Estimates, from a fitted model

For each compound: ML-estimated Debye temperature [kelvins]; ML-estimated heat of formation [eV/atom]; ML-estimated thermal conductivity [W/(m K)]; ML-estimated bulk modulus [GPa]; ML-estimated hardness [GPa]
SnBaCs2Se4 | 136 -1.39 0.58 17.9 1.11
Mn2.66Co4.9Ir0.1B2 | 476 -0.26 13.3 217 8.5
Sr2Cr3P2O2 | 370 -1.61 3.56 85 6.7
CrAs2 | 431 -0.22 6.4 121 7.1
GdPtAl | 227 -1.12 13.1 114 5.4
S0.2Te0.8 | 153 0.00 1.28 19.8 0.95
TiSmNaO4 | 485 -3.26 1.97 117 6.0
Pb3PtLa5 | 158 -0.86 0.71 54 2.46
In3Zr5 | 266 -0.42 4.33 96 4.43
SrGa0.69Al0.31Ge | 275 -0.55 11.0 50 3.46
Be9Ni3Y | 688 -0.33 34.6 134 13.0
Y2Ga5Al3 (P4/mnc) | 321 -0.48 24.1 76 3.75
TlNO2 | 159 -0.39 1.39 22.9 0.85
PtAu4Tm | 196 -0.52 25.3 159 3.29
Mg7Pt2Zr | 291 -0.49 21.5 69 4.20
MgLaSrO4 | 450 -3.29 2.64 115 7.0